# Predictions of a model fitted to DFT for known or invented materials

With ML-r2SCAN+rVV10, we obtain for the Pd(111)/Ca3Ti2O7(100) interface (remark: this method failed a lab check) a separation work of 1.23 J m-2.

With ML-r2SCAN+rVV10, we obtain for the ZnTe(110)/orthorhombic perovskite BaTiO3(100) interface (remark: this method failed a lab check) a separation work of 0.38 J m-2.

With ML-r2SCAN+rVV10, we obtain for the Fe2B(001)/Ca2Ge(001) interface (remark: this method failed a lab check) a separation work of 2.19 J m-2.

With ML-r2SCAN+rVV10, we obtain for the La4Ti3O12(0001)/Ba2NF(10-14) interface (remark: this method failed a lab check) a separation work of 1.39 J m-2.

Calculations on the Ti2AlN(0001)/YAs(100) (Fm-3m) interface with ML-r2SCAN+rVV10 (remark: this method failed a lab check) yield a separation work of 2.62 J m-2.

Calculations on F-43m InP(100) on I41/a CaWO4(112) with ML-r2SCAN+rVV10 (remark: this method failed a lab check) yield a separation work of 0.67 J m-2.

With ML-r2SCAN+rVV10, we obtain for the ScF3(110)/CuAlTe2(110) interface (remark: this method failed a lab check) a separation work of 0.87 J m-2.

With ML-r2SCAN+rVV10, we obtain for the ErAs(100)/hexagonal BN(0001) interface (remark: this method failed a lab check) a separation work of 0.37 J m-2.

With ML-r2SCAN+rVV10, we obtain for the NaBr(100)/AlGaAs2(100) [zincblende (110)] interface (remark: this method failed a lab check) a separation work of 0.28 J m-2.

Calculations on the Sn(100)/SrMg2As2(10-11) interface with ML-r2SCAN+rVV10 (remark: this method failed a lab check) yield a separation work of 0.64 J m-2.

With ML-r2SCAN+rVV10, we obtain for Fd-3m TiW(110) [bcc (110)] on P21/m TiS3(001), fit 2 (remark: this method failed a lab check) a separation work of 3.76 J m-2.

With ML-r2SCAN+rVV10, we obtain for Pm-3m TiTc(100) on F-43m AlAs(100) (remark: this method failed a lab check) a separation work of 3.72 J m-2.